Properties predicted by machine learning.

With ML-r2SCAN, we obtain for a neutral Gd vacancy in GdRu2Al10 (Cmcm) (Gd-rich) a formation energy E_f of 3.25 eV.

Calculations on a neutral O vacancy in InO3 (P21/m) (O-rich) with ML-r²SCAN+rVV10 yield a formation energy E_f of 0.25 eV.

With ML-r2SCAN, we obtain for a neutral missing Ge atom in Ba₉Hf₆Ag₆Ge₇ (P3̄m1) (in the germanium-rich limit) a formation energy E_f of 3.19 eV.

With ML-r2SCAN, we obtain for a neutral missing Tb atom in TbCr₂B₆ (Immm) (in the terbium-rich limit) a formation energy E_f of 4.38 eV.

With ML-r2SCAN, we obtain for a neutral missing Mn atom in Mn₂Cr₄Si₂₃ (P6̄m2) (in the manganese-rich limit) a formation energy E_f of 2.61 eV.

Calculations on a neutral missing N atom in Hf₇Ta₂C₄N₅ (Fm3̄m) (in the nitrogen-rich limit) with ML-r2SCAN yield a formation energy E_f of 1.71 eV.

With ML-r2SCAN, we obtain for a neutral missing Ni atom in Y₃Ni₂Zn (P4/mmm) (in the nickel-rich limit) a formation energy E_f of 0.86 eV.

With ML-r2SCAN, we obtain for a neutral missing O atom in Mg₃BiZn₄O₁₂ (Pm) (in the oxygen-rich limit) a formation energy E_f of -0.28 eV.

With ML-r2SCAN, we obtain for a neutral missing O atom in Sr₇LaIn₄Ta₄O₂₄ (P4̄2m) (in the oxygen-rich limit) a formation energy E_f of 4.42 eV.

Calculations on a neutral missing Pt atom in Pt₃Bi₄ (R3̄m) (in the platinum-rich limit) with ML-r2SCAN yield a formation energy E_f of 0.89 eV.

With ML-r2SCAN, we obtain for a neutral missing Ge atom in Mn₃Ge (Pm3̄m) (in the germanium-rich limit) a formation energy E_f of 2.54 eV.

With ML-r2SCAN, we obtain for a neutral missing Se atom in KInSe₂ (I4/mcm) (in the selenium-rich limit) a formation energy E_f of 2.61 eV.